# Surrogate-model predictions for materials that may not exist (not simulated directly)

With ML-DFT (r2SCAN), we obtain for monoclinic AcCaFO2 [P21/m, No. 11] a Debye temperature of 283 K.
Calculations on BaCr2Te2W2O12 [P-1] with ML-r²SCAN+U yield a Debye temperature of 329 K.
Calculations on rhombohedral Pr2Zn17 [R-3m, No. 166] with ML-DFT (r2SCAN) yield a Debye temperature of 376 K.
With ML-r²SCAN+rVV10, we obtain for triclinic C8H7BaN3O2S2 [P-1, No. 2] a Debye temperature of 280 K.
Calculations on triclinic As5Ca3Mn3 [P-1, No. 2] with ML-DFT (r2SCAN) yield a Debye temperature of 287 K.
With ML-DFT (r2SCAN), we obtain for MgH2C4O4 [C2/c] a Debye temperature of 524 K.
Calculations on orthorhombic B7CrV3 [Cmcm, No. 63] with ML-DFT (r2SCAN) yield a Debye temperature of 1036 K.
Calculations on triclinic CoO6Pb2Te [P-1, No. 2] with ML-r²SCAN+U yield a Debye temperature of 281 K.
With ML-DFT (r2SCAN), we obtain for ZnZrF6 [Fm-3m] a Debye temperature of 409 K.
Calculations on rhombohedral Ca3LaRh4 [R-3m, No. 166] with ML-DFT (r2SCAN) yield a Debye temperature of 257 K.
Calculations on VTiTaO6 [Pmc21] with ML-DFT (r2SCAN) yield a Debye temperature of 559 K.
With ML-r²SCAN+rVV10, we obtain for tetragonal AgCuIn2Si4 [I-4, No. 82] a Debye temperature of 303 K.
With ML-DFT (r2SCAN), we obtain for trigonal NiO4RhY [P3m1, No. 156] a Debye temperature of 436 K.
Calculations on monoclinic La5Sn5Zn2 [C2/m, No. 12] with ML-DFT (r2SCAN) yield a Debye temperature of 243 K.
With ML-DFT (r2SCAN), we obtain for orthorhombic Al3MgPtTi2ZnZr2 [Cmmm, No. 65] a Debye temperature of 427 K.
Calculations on orthorhombic BaGd2GeIn2 [Cmcm, No. 63] with ML-DFT (r2SCAN) yield a Debye temperature of 218 K.
With ML-DFT (r2SCAN), we obtain for orthorhombic Ir4Si2Tm [Pnnm, No. 58] a Debye temperature of 351 K.
With ML-DFT (r2SCAN), we obtain for orthorhombic FeIr2Sc2 [Immm, No. 71] a Debye temperature of 278 K.
With ML-DFT (r2SCAN), we obtain for Na2Ce8SiP4S18 [P2/m] a Debye temperature of 279 K.
With ML-r²SCAN+U, we obtain for triclinic F5In2Rh [P-1, No. 2] a Debye temperature of 205 K.
With ML-r²SCAN+rVV10, we obtain for monoclinic La4STe2Ti [P2/m, No. 10] a Debye temperature of 240 K.
Calculations on Sm2Co2Ga [Immm] with ML-DFT (r2SCAN) yield a Debye temperature of 228 K.
With ML-DFT (r2SCAN), we obtain for rhombohedral Li7Sn2Sr3 [R-3m, No. 166] a Debye temperature of 257 K.
With ML-r²SCAN+U, we obtain for cubic Co2O7Pd2 [Fd-3m, No. 227] a Debye temperature of 554 K.
With ML-DFT (r2SCAN), we obtain for orthorhombic GaNb [Cmcm, No. 63] a Debye temperature of 418 K.
Calculations on orthorhombic Hg4PtSr [Cmcm, No. 63] with ML-DFT (r2SCAN) yield a Debye temperature of 120 K.
Calculations on tetragonal IrSi6Sr [P4/mmm, No. 123] with ML-DFT (r2SCAN) yield a Debye temperature of 408 K.
Calculations on orthorhombic Sc4Si4Y3 [Immm, No. 71] with ML-DFT (r2SCAN) yield a Debye temperature of 443 K.
Calculations on monoclinic As3NbNiW [C2/m, No. 12] with ML-DFT (r2SCAN) yield a Debye temperature of 389 K.
With ML-DFT (r2SCAN), we obtain for YMn2BC [Cmcm] a Debye temperature of 578 K.
With ML-DFT (r2SCAN), we obtain for orthorhombic Cr5Fe3Ru2Sc30 [Cmmm, No. 65] a Debye temperature of 347 K.
With ML-DFT (r2SCAN), we obtain for triclinic GaHg2LaNi3Pb2 [P1, No. 1] a Debye temperature of 173 K.